Estimates, from a fitted model

# ML-estimated bandgap [electronvolts]; ML-estimated bulk modulus [GPa]; ML-estimated rigidity [GPa]; ML-estimated thermal conductivity [W/mK]
TiCu₂S₄ is 0.54 65 25.6 1.45
H₂Mo₂S₂O₁₁ is 3.39 25.1 15.3 2.28
Na₂Al₂Sn₀.₆Ge₀.₄S₆ is 3.07 23.7 12.1 1.27
BaO₃ is 3.66 60 25.0 1.58
Ba12Te9Ru2Se7 is 0.90 35.3 17.4 0.77
Gd₂S₃O₁₂ is 6.69 57 28.7 2.76
Fm-3m K0.44Na0.56Cl is 8.29 21.6 12.0 3.74
CeO₂Br₂N₂ is 2.75 19.2 11.0 1.90